Machine-learning estimates, not calculations

According to ML-estimated HSE06, a complex of a carbon-for-tungsten substitution and vanadium at an interstitial site in 2H-WSe2 in P63/mmc (remark: shallow levels aren't counted) has a transition level ε(−/0) measured from the VBM of 1.27 eV. At the ML-estimated HSE06 level, As on O's site next to C on Si's site in α-quartz SiO2 in P3221 (remark: shallow levels aren't counted) shows a transition level ε(2+/3+) measured from the VBM of 0.69 eV. According to ML-estimated HSE06, the As_N–Cl_i center in wurtzite GaN in P63mc has a binding energy E_b ((As_N–Cl_i)^{-} formed from As_N^{0} + Cl_i^{-}, positive if bound) of 0.25 eV. According to ML-estimated HSE06, Cl on N's site next to interstitial Co in Si2N2O in Cmc21 (remark: shallow levels aren't counted) has a transition level ε(3+/4+) measured down from the CBM of 6.49 eV. At the estimated r2SCAN level, Ti migration by the vacancy mechanism in Ge in Fd-3m (diamond-cubic, on Ge's site, paired with a vacancy of Ge, charge -1) shows a migration barrier of 1.25 eV. According to ML-HSE06, the Ca_Zn–N_O center in monoclinic InGaZnO4 in P2/m (ordered arrangement of the alloy atoms) has a binding energy E_b (neutral defects, positive if bound) of -0.22 eV. According to ML-HSE06, Cu on B's site next to N on B's site in h-BN in P63/mmc has a binding energy E_b (neutral defects, positive if bound) of 2.93 eV. At the surrogate r2SCAN level, Ga migration by the vacancy mechanism in Ir in Fm-3m (fcc, on Ir's site, paired with a vacancy of Ir) shows a migration barrier of 2.37 eV. At the surrogate HSE06 level, the Mg_Hf–Cu_i center in orthorhombic HfO2 in Pca21 (remark: shallow levels aren't counted) shows a transition level ε(0/+) measured from the VBM of 1.06 eV. According to ML-predicted HSE06, F on C's site next to interstitial Cr in 4H-SiC in P63mc has a binding energy E_b ((F_C–Cr_i)^{+} formed from F_C^{+} + Cr_i^{0}, positive if bound) of 1.97 eV. At the ML-HSE06 level, the C_i–Mn_i center in Si-I shows a binding energy E_b ((C_i–Mn_i)^{0} formed from C_i^{0} + Mn_i^{0}, positive if bound) of 2.25 eV. According to ML-predicted HSE06, the O_As–Li_i center in zinc blende AlAs in F-43m (remark: shallow levels aren't counted) has a transition level ε(0/2+) measured down from the CBM of 1.32 eV. According to ML-HSE06, Ag on Ga's site next to Hf on Ga's site in β-Ga2O3 in C2/m has a binding energy E_b (Fermi level at the conduction band minimum, positive if bound) of 0.98 eV. According to ML-predicted HSE06, the F_O–P_O center in bixbyite In2O3 in Ia-3 has a binding energy E_b ((F_O–P_O)^{6+} formed from F_O^{+} + P_O^{5+}, positive if bound) of -1.28 eV. At the estimated r2SCAN level, Be migration by the vacancy mechanism in YOF in R-3m (rhombohedral, on Y's site, paired with a vacancy of Y, charge -4) shows a migration barrier of 2.52 eV. At the ML-estimated HSE06 level, the Al_Ge–B_Si center in zinc blende Si0.5Ge0.5 (ordered arrangement of the alloy atoms) (remark: shallow levels aren't counted) shows a transition level ε(2−/0) measured down from the CBM of 0.93 eV. According to ML-estimated HSE06, the C_O–V_Al center in sapphire (Al2O3) (remark: shallow levels aren't counted) has a transition level ε(+/3+) measured from the VBM of 2.32 eV. According to ML-HSE06, Mg on Y's site next to interstitial O in cubic Y2O3 in Ia-3 (remark: shallow levels aren't counted) has a transition level ε(3−/−) measured from the VBM of 2.48 eV. At the ML-predicted r2SCAN level, vanadium interstitial migration in cubic BAs in F-43m (zinc-blende, q=+1) shows a migration barrier of 2.28 eV. According to ML-HSE06, the Ga_Hf–Zn_Hf center in monoclinic ordered Hf0.5Zr0.5O2 in Pc (ordered arrangement of the alloy atoms) has a binding energy E_b ((Ga_Hf–Zn_Hf)^{+} formed from Ga_Hf^{0} + Zn_Hf^{+}, positive if bound) of 0.98 eV. According to ML-r2SCAN, bromine interstitial migration in hexagonal BeO in P63mc (wurtzite, q=-1) has a migration barrier of 1.82 eV. At the surrogate r2SCAN level, zirconium interstitial migration in cubic GaP in F-43m (zinc-blende, q=+4) shows a migration barrier of 2.22 eV. According to ML-HSE06, the Mo_Zr–H_i center in monoclinic ZrO2 has a binding energy E_b ((Mo_Zr–H_i)^{2+} formed from Mo_Zr^{+} + H_i^{+}, positive if bound) of -0.09 eV. According to ML-predicted HSE06, the Mg_Zn–W_Zn center in sphalerite ZnSe has a binding energy E_b (Fermi level at the conduction band minimum, positive if bound) of 0.06 eV.